# Predictions of a model fitted to DFT for possibly hypothetical materials

1. Si-Sc-O glass (cation ratio Si:Sc = 52:48): ML-DFT-r2SCAN (remark: a learned potential made the glass) per-atom formation energy -3.25 eV per atom
2. arsenic-antimony-tellurium glass (9 at.% As, 22 at.% Sb and 69 at.% Te): ML-r2SCAN+D3 (remark: a learned potential made the glass) per-atom formation energy 0.05 eV per atom
3. amorphous As62Al38 oxynitride with 35% N: ML-DFT-r2SCAN (remark: a learned potential made the glass) per-atom formation energy -1.75 eV per atom
4. amorphous Ge21Sb12Se67: ML-r2SCAN+D3 (remark: a learned potential made the glass) per-atom formation energy -0.17 eV per atom
5. Sc-doped SiO2 glass (5 cation % Sc): ML-DFT-r2SCAN (remark: a learned potential made the glass) per-atom formation energy -2.95 eV per atom
6. antimony-sulfur glass (67 at.% Sb and 33 at.% S): ML-r2SCAN+D3 (remark: a learned potential made the glass) per-atom formation energy -0.06 eV per atom
7. iron-silicon-sulfur glass (41 at.% Fe, 15 at.% Si and 44 at.% S): ML-r2SCAN+D3 (remark: a learned potential made the glass) per-atom formation energy -0.99 eV per atom
8. Si-Sc-La-O glass (cation ratio Si:Sc:La = 63:25:12): ML-DFT-r2SCAN (remark: a learned potential made the glass) per-atom formation energy -3.20 eV per atom
9. gallium-germanium-tellurium glass (7 at.% Ga, 8 at.% Ge and 85 at.% Te): ML-r2SCAN+D3 (remark: a learned potential made the glass) per-atom formation energy 0.04 eV per atom
10. germanium-arsenic-tellurium glass (15 at.% Ge, 20 at.% As and 65 at.% Te): ML-r2SCAN+D3 (remark: a learned potential made the glass) per-atom formation energy 0.09 eV per atom
11. Mg-Al-Ta-O glass (cation ratio Mg:Al:Ta = 57:36:7): ML-DFT-r2SCAN (remark: a learned potential made the glass) per-atom formation energy -2.95 eV per atom
12. gallium-tellurium-selenium glass (29 at.% Ga, 19 at.% Te and 52 at.% Se): ML-r2SCAN+D3 (remark: a learned potential made the glass) per-atom formation energy -0.36 eV per atom
13. silicon-antimony-selenium-sulfur glass (8 at.% Si, 16 at.% Sb, 62 at.% Se and 14 at.% S): ML-r2SCAN+D3 (remark: a learned potential made the glass) per-atom formation energy -0.14 eV per atom
14. Si-Mg-Ti-O glass (cation ratio Si:Mg:Ti = 44:42:14): ML-DFT-r2SCAN (remark: a learned potential made the glass) per-atom formation energy -2.97 eV per atom
15. antimony-tellurium-selenium-sulfur glass (14 at.% Sb, 66 at.% Te, 11 at.% Se and 9 at.% S): ML-r2SCAN+D3 (remark: a learned potential made the glass) per-atom formation energy 0.04 eV per atom
16. Sc-Si-Mg-O glass (cation ratio Sc:Si:Mg = 42:40:18): ML-DFT-r2SCAN (remark: a learned potential made the glass) per-atom formation energy -3.24 eV per atom
17. Si-Ta-Y-O glass (cation ratio Si:Ta:Y = 74:21:5): ML-DFT-r2SCAN (remark: a learned potential made the glass) per-atom formation energy -2.96 eV per atom
18. gallium-arsenic-selenium glass (22 at.% Ga, 16 at.% As and 62 at.% Se): ML-r2SCAN+D3 (remark: a learned potential made the glass) per-atom formation energy -0.32 eV per atom
19. silicon-antimony-sulfur glass (16 at.% Si, 6 at.% Sb and 78 at.% S): ML-r2SCAN+D3 (remark: a learned potential made the glass) per-atom formation energy -0.29 eV per atom
20. Sc/Ti-doped SiO2 glass (8 cation % Sc and 3 cation % Ti): ML-DFT-r2SCAN (remark: a learned potential made the glass) per-atom formation energy -2.98 eV per atom
21. germanium-arsenic-tellurium glass (37 at.% Ge, 9 at.% As and 54 at.% Te): ML-r2SCAN+D3 (remark: a learned potential made the glass) per-atom formation energy 0.07 eV per atom
22. Se3S glass: ML-r2SCAN+D3 (remark: a learned potential made the glass) per-atom formation energy 0.08 eV per atom
23. Mg-doped SiO2 glass (18 cation % Mg): ML-DFT-r2SCAN (remark: a learned potential made the glass) per-atom formation energy -2.90 eV per atom
24. amorphous Si68Al32 oxynitride with 12% N: ML-DFT-r2SCAN (remark: a learned potential made the glass) per-atom formation energy -2.69 eV per atom
25. amorphous Si47Al39Y14 oxide: ML-DFT-r2SCAN (remark: a learned potential made the glass) per-atom formation energy -3.11 eV per atom
26. amorphous Sr64S16Si14Y6 oxide: ML-DFT-r2SCAN (remark: a learned potential made the glass) per-atom formation energy -3.12 eV per atom
27. silicon-tellurium-selenium glass (20 at.% Si, 47 at.% Te and 33 at.% Se): ML-r2SCAN+D3 (remark: a learned potential made the glass) per-atom formation energy -0.11 eV per atom
28. Al-Ta-Si-O glass (cation ratio Al:Ta:Si = 60:21:19): ML-DFT-r2SCAN (remark: a learned potential made the glass) per-atom formation energy -3.04 eV per atom
29. Si16.6Y12.6Al10.3O46.6N13.9 glass: ML-DFT-r2SCAN (remark: a learned potential made the glass) per-atom formation energy -2.80 eV per atom
30. antimony-selenium glass (72 at.% Sb and 28 at.% Se): ML-r2SCAN+D3 (remark: a learned potential made the glass) per-atom formation energy -0.05 eV per atom
31. silicon-tellurium-selenium glass (16 at.% Si, 25 at.% Te and 59 at.% Se): ML-r2SCAN+D3 (remark: a learned potential made the glass) per-atom formation energy -0.14 eV per atom
32. amorphous As34Ge29Sb10S21Se6: ML-r2SCAN+D3 (remark: a learned potential made the glass) per-atom formation energy -0.02 eV per atom